Within ML-r2SCAN+U shifted to the HSE06 gap, MgCr3O(PO4)3 in Pnnm is found to have an estimated energy difference ΔE (absorption onset minus band gap) of 0.240 eV.